Calculated results with some random noise added

Substitutional F on the O sublattice next to N on the O site in monoclinic HfO2 was studied in approximate HSE06, where its ε(+3/0) − E_V equals 1.57 eV.

Within approximate HSE06, N at an O site in HfZrO4 (Pc) (an ordered alloy) is found to have a transition level above valence band (+2/+1) of 2.27 eV.